| crystal | space group | case | method | remark | result |
|---|---|---|---|---|---|
| melt-quenched amorphous (Nb2O5)0.97(Bi2O3)0.03 | - | - | ML-r2SCAN | a learned potential made the glass | zero-frequency dielectric constant 24.9 |
| Rh2CaTeO6 | R3 | - | ML-r2SCAN | - | electron effective mass m* 1.90 m₀ |
| Sc2Ba3O6 | I4/mmm | O hopping between interstitial positions, ion charge: -2, path: the easiest | ML-HSE06 on a learned potential's paths | - | migration energy barrier 1.13 eV |
| melt-quenched amorphous (SiO2)0.454(Al2O3)0.227(SrO)0.319 | - | - | ML-r2SCAN | a learned potential made the glass | estimated bandgap with tail states 4.28 eV |